These calculated values have been blurred a little, so none is exact

Compound; Symmetry; Case; Method; Remark; Result
α-Al2O3; R-3c; C on Al's site next to Si on Al's site; approximate hybrid DFT (HSE06); -; (2+/3+) thermodynamic transition level above the valence band edge 0.07 eV
baddeleyite-type HfO2; -; S_O–N_O pair; approximate hybrid DFT (HSE06); a level of N_O–S_O may be missing; (-/+) thermodynamic transition level above the valence band edge 3.31 eV
4H-SiC; P63mc, #186; Mg_Si–Ge_Si pair; approximate hybrid DFT (HSE06); -; (2-/-) thermodynamic transition level above the valence band edge 1.36 eV
β-Ga2O3; C2/m, #12; Va_O–Ca_Ga pair; approximate hybrid DFT (HSE06); -; binding energy (isolated defects minus complex) for Ca_Ga^{0} + Va_O^{2+} ⇌ (Ca_Ga–Va_O)^{2+} 0.77 eV